Within ML-r2SCAN+rVV10, a (103)-oriented Sc₃Sn₂Te surface (space group No. 71) is found to have a work function Φ of 4.19 eV.